Estimated by a model fitted to DFT

| Formula | Case | Theory | Energy released by the reaction Fe_Hf(-2) + F_i(-1) → Fe_Hf–F_i(-3) [eV] |
|---|---|---|---|
| ferroelectric orthorhombic HfO2 | extra F atom between lattice sites directly beside one Fe atom in place of a host Hf atom | ML-predicted HSE06 | 0 |